# Approximate values from a learned model (not first-principles results)

Q: What does ML-GW (G0W0@r2SCAN) give for monoclinic Li5AlSn2O8 (lithium aluminum tin oxide) (C2)?
A: The estimated band gap is 6.34 eV.

Q: What does ML-r²SCAN give for monoclinic Sr2ZrTaO6 (strontium zirconium tantalum oxide) (C2/m)?
A: The shear modulus is 75 GPa.